Machine-learning estimates, not calculations

At the surrogate hybrid DFT (HSE06) level, the K–Mn complex (K$_\text{Hf}$–Mn$_\text{Hf}$) in monoclinic HfO$_{2}$ (remark: shallow levels aren't counted) shows a (3-/2-) CTL above the VBM of 2.16 eV.

At the surrogate DFT (r2SCAN) level, Si-vacancy-assisted migration of Si-site K in 4H-SiC (charge state +1) shows a migration barrier of 4.71 eV.

At the ML-hybrid DFT (HSE06) level, the Ca–C complex (Ca$_\text{Al}$–C$_\text{i}$) in α-Al$_{2}$O$_{3}$ shows a binding energy E$_{b}$ (positive if bound) for Ca$_\text{Al}^{-}$ + C$_\text{i}^{2+}$ ⇌ (Ca$_\text{Al}$–C$_\text{i}$)$^{+}$ of 1.41 eV.